# Values estimated by a neural network for materials that may not exist

compound & functional & mass density ρ$_m$ [g/cc] \\
\hline
amorphous Si$_{20.8}$Al$_{10.8}$Sc$_{5.6}$O$_{56.6}$N$_{6.3}$ & an ML model of a learned potential & 2.67 \\